Surrogate-model predictions

When Ta5Si3 (110) on LiCoO2 (0001) is calculated with ML-predicted r²SCAN+rVV10 (remark: this method failed a lab check: work of separation), the work of separation is 1.79 J/m².
When R-3m KNdS2(0001) on C2/c SrGa4O7(110) is calculated with ML-predicted r²SCAN+rVV10, the work of separation is 0.58 J/m².
When Immm V3B4(001) on P-3m1 Ba3MgNb2O9(10-12) is calculated with ML-predicted r²SCAN+rVV10 (remark: this method failed a lab check: work of separation), the work of separation is 1.72 J/m².
When PtCoO2 (01-12) on PbS (100) is calculated with ML-predicted r²SCAN+rVV10 (remark: this method failed a lab check: work of separation), the work of separation is 1 J/m².
When Ti2C (100) on TaRu (101) is calculated with ML-predicted r²SCAN+rVV10, the work of separation is 4.02 J/m².
We ran ML-predicted r²SCAN+rVV10 on NiGe (001) on ScTaO4 (010) (remark: this method failed a lab check: work of separation) and found that its work of separation is 0.72 J/m².
We ran ML-predicted r²SCAN+rVV10 on Ta5Si3 (101) on TaGe2 (10-11) and found that its work of separation is 3.52 J/m².
When P63/mmc Pt2B(0001) on P4/mmm FePt(001) is calculated with ML-predicted r²SCAN+rVV10, the work of separation is 3.9 J/m².